Surrogate-model predictions

{"compound": "beta-Ga2O3", "system": "titanium–copper complex (Ti_Ga–Cu_i)", "method": "ML-hybrid DFT (HSE06)", "association energy ((Ti_Ga-Cu_i)′ from Ti_Ga^{×} + Cu_i′, positive if bound) [eV]": 0.26}
{"compound": "theta-Al2O3", "system": "arsenic–gallium complex (AsO–GaAl)", "method": "ML-estimated hybrid DFT (HSE06)", "association energy ((As_O-Ga_Al)′ from As_O′ + Ga_Al^{×}, positive if bound) [eV]": 0.34}
{"compound": "SiO2", "space_group": "P3221", "system": "C migration by the interstitial mechanism, α-quartz, charge -2", "method": "surrogate DFT (r2SCAN)", "migration barrier [eV]": 2.08}
{"compound": "4H-SiC", "space_group": "P6_3mc", "system": "barium–fluorine complex (Ba_Si–F_i)", "method": "estimated hybrid DFT (HSE06)", "association energy ((Ba_Si-F_i)^{••} from Ba_Si^{•} + F_i^{•}, positive if bound) [eV]": 1.49}
{"compound": "zinc-blende GaAs", "space_group": "F-43m", "system": "Cl on As's site next to interstitial vanadium (V, which isn't a vacancy)", "method": "ML-predicted hybrid DFT (HSE06)", "remark": "shallow levels aren't counted", "(+1/0) level relative to the valence band maximum [eV]": 1.07}
{"compound": "monoclinic InGaZnO4", "space_group": "P2/m", "system": "aluminum–magnesium complex (AlGa–MgIn), compositionally ordered alloy", "method": "ML-hybrid DFT (HSE06)", "association energy ((Al_Ga-Mg_In)^{×} from Al_Ga^{×} + Mg_In^{×}, positive if bound) [eV]": -0.01}
{"compound": "wurtzite GaN", "system": "manganese–manganese complex (MnGa–MnGa)", "method": "ML-estimated hybrid DFT (HSE06)", "remark": "shallow levels aren't counted", "(+1/0) level relative to the valence band maximum [eV]": 0.85}
{"compound": "tetragonal SrTiO3", "space_group": "I4/mcm", "system": "chlorine–nitrogen complex (Cl_O–N_i)", "method": "ML-predicted hybrid DFT (HSE06)", "remark": "shallow levels aren't counted", "(+1/0) level relative to the valence band maximum [eV]": 2.03}
{"compound": "rutile SnO2", "space_group": "P4_2/mnm", "system": "niobium–beryllium complex (Nb_Sn–Be_i)", "method": "ML-estimated hybrid DFT (HSE06)", "association energy ((Nb_Sn-Be_i)^{•••} from Nb_Sn^{•} + Be_i^{••}, positive if bound) [eV]": -0.6}
{"compound": "monoclinic HfO2", "space_group": "P21/c", "system": "Sc on Hf's site next to interstitial Na", "method": "ML-hybrid DFT (HSE06)", "association energy (neutral defects, positive if bound) [eV]": 5.48}
{"compound": "hexagonal La2O3", "space_group": "P-3m1", "system": "In on La's site next to Zn on La's site", "method": "ML-predicted hybrid DFT (HSE06)", "remark": "shallow levels aren't counted", "(-3/-5) level's depth below the conduction band minimum [eV]": 0.22}
{"compound": "2H-WS2", "space_group": "P63/mmc", "system": "Mg on W's site next to Na on W's site", "method": "estimated hybrid DFT (HSE06)", "remark": "shallow levels aren't counted", "(-2/-3) level relative to the valence band maximum [eV]": 1.22}